Surrogate-model predictions

formula, method, remark, work of separation [J/m²]
cubic SrHg(111)/tetragonal Ba2ZnN2(001) interface, ML-r2SCAN+rVV10, this method failed a lab check: work of separation, 0.9
Pnma Sn2S3(101) on I-42d CuInS2(110), ML-r2SCAN+rVV10, -, 0.4
C15 NdPt2(100)/cubic PbSe(100) interface, ML-r2SCAN+rVV10, this method failed a lab check: work of separation, 1.5
AgMg(110) bonded to Ti-terminated Ti3SiC2(0001) (312 MAX structure), ML-r2SCAN+rVV10, "this method has passed no lab check, and failed one on pairs that react", 3
rhombohedral RbLaSe2(10-14)/rhombohedral B6P(10-11) interface, ML-r2SCAN+rVV10, -, 1.2
Pmn21 Cu3PSe4(010) on R-3m Sb2Te2Se(0001), ML-r2SCAN+rVV10, -, 0.3
Pa-3 PdAs2(110) on Pm-3m FeCo(110), ML-r2SCAN+rVV10, -, 2.7
marcasite-type CuSe2(101)/tetragonal NdOBr(001) interface, ML-r2SCAN+rVV10, this method failed a lab check: work of separation, 0.2
cubic MgAg(100)/tetragonal Rb2HgO2(001) interface, ML-r2SCAN+rVV10, this method failed a lab check: work of separation, 0.3
pyrite-type PdSb2(100)/hexagonal Hf2S(10-12) interface, ML-r2SCAN+rVV10, -, 2.5
fcc Pd(110)/WC-type ZrTe(11-20) interface, ML-r2SCAN+rVV10, -, 3.4
Al(001) bonded to CaO(110) (rock salt structure), ML-r2SCAN+rVV10, this method failed a lab check: a work of adhesion's change between two substrates, 1.8
P63/mmc Ti3SiC2(0001) on C2/m In2Si2O7(110), ML-r2SCAN+rVV10, this method failed a lab check: work of separation, 3.7
P63mc AlN(11-20) on Pnma Sr2Sn(100), ML-r2SCAN+rVV10, -, 1
hexagonal Nd(0001)/cubic YH2(111) interface, ML-r2SCAN+rVV10, -, 1.7